Estimates, from a fitted model

compound | ML-estimated elastic constant C12 [GPa]
DySiPt3 130
Zr2Pt5 180
Na3Gd (space group Fm-3m, no. 225) 10
Fe0.78Mn0.22 110
selenium hexafluoride 3.4
Al0.8Co6.32Br0.0176W0.8624 170
H3Si 2.7
SrBr2O6 23
Hf0.72Sc0.28O1.909 140
La0.2Ho0.8 26
IrAu12 160
MgAu2 110
S0.9Te0.1 6.2
Cu0.99Au0.01 120
Zn0.97Ga0.03 45
Zn2Si 47
CuFeCoO4 150
B2GdNi2N (space group I4/mmm, no. 139) 130
Pt0.8Ru0.2 220
TaRe2 230
Ho3.01RhMg1.99 44
zinc hydride 20
Al7Mo3 90
Cs0.94Rb0.06S1.87 7.0
GeC 110
LaMg2Si2 37
Ti3SnO8 170
ZnSi2 53
GeRh2F4 60
Hf0.9Bi0.1S1.909 34
Ca0.98Mn0.02Se2H2 19
LaCu 39